Throughout this document, values are a machine-learned model's estimates of what the named functional would produce, not calculations or measurements. Some random noise has been added.

If you need the relaxed work of separation for the Pd(001)/BaO-terminated BaTiO3(001) (cubic perovskite structure) interface after the addition of S impurities at 3.8e14 cm⁻² (remark: not checked against measurements), ML-estimated r²SCAN gives 0.6 J m⁻².
Question: For Mg substituting for Si at the CaGe/SiGe(001) interface (remark: an idealized interface), what is the segregation energy (minimum dopant energy over interface sites minus its energy within the semiconductor) in ML-estimated r²SCAN? Answer: about -1.2 eV.
[ML-estimated HSE] The binding energy (positive if they attract) (between neutral defects) for the Br_O–Ni_Sn complex in rutile SnO2 is 3.5 eV.
For a system consisting of a defect pair of interstitial F and Sn incorporated on the Si sublattice ($\mathrm{F_{i}}$–$\mathrm{Sn_{Si}}$) in zinc blende Si$_{0.5}$Ge$_{0.5}$ (chemically ordered alloy), the ML-estimated HSE binding energy of the complex for neutral defects (energy cost of separating the pair) is 0.8 eV.
Turning to one Au atom in an interstitial position at the boundary between Si(111) and a film of Sn (remark: an idealized interface), the ML-estimated r²SCAN interface segregation energy amounts to -2.9 eV.
For an oxygen vacancy next to a vanadium substitutional on magnesium in MgO (magnesium oxide), ML-estimated HSE gives the binding energy of the complex (neutral pair from neutral constituents, energy cost of separating the pair) as 1.8 eV.
